A fitted model's guesses (not simulated directly).

Tl2Mn(CO3)2 (R-3m) by ML-r2SCAN+U -> effective electron mass in the c direction 1.28 m_0
Au$_2$Sr$_3$ (P4/mbm) by ML-r²SCAN -> electronic DOS g(E$_F$) 0.62 per eV per atom
WIn$_4$O$_5$ (P4/nmm) by ML-r2SCAN+U -> maximum Drude plasma frequency 3.46 eV
Mg$_2$S$_2$O$_7$ (P$\bar{1}$) by ML-r2SCAN + spin-orbit coupling -> spin-orbit-induced spin splitting in the valence band 0.00 meV
Ac$_3$BP$_{12}$O$_{31}$ (P$\bar{1}$), evaluated at temperature T = 300 K by ML-r²SCAN -> phonon thermal conductivity κ$_{ph}$ in grains of size 100 nm 0.90 W/(m K)
RbZn2(BO3)Cl2 (R32), at 300 K by ML-r²SCAN -> percentage contribution of tunneling to thermal conductivity 20.1
C17H16N2Ga (P-1) by ML-r2SCAN+rVV10 -> E$_{coh}$ 5.06 eV/atom
Pd$_2$Sn$_3$Ag$_2$CdBa$_5$ (P$\bar{3}$m1) by ML-r²SCAN -> minimum unscreened ħω_p over polarizations 0.77 eV
Au2YPd4Ge3 (P-4m2) by ML-r²SCAN -> interband ε$_2$ at 3 eV 10.9
NiB4 (I4/mmm) by ML-r²SCAN -> spin polarization of the current 7 %
InHgON (Pmc2$_1$) by ML-r²SCAN -> largest piezoelectric energy harvesting (PEH) figure of merit 2.93 GPa
PaY$_2$NdP$_2$N$_8$ (P$\bar{3}$m1) by ML-r²SCAN -> hole effective mass in the ab plane 0.94 m_0